Estimates, from a fitted model

compound | ML-estimated band gap [eV]
Cu3NbS3.52Se0.48 | 2.5
Gd0.14Er0.86VO4 | 3.7
MnBi2WO6 | 1.9
TmAgSe2 | 1.8
VBiS2O8 | 2.3
Ca2YbO4 | 3.7
Ca2YTaO6 | 4.7
Ba2HoAlS5 | 3.4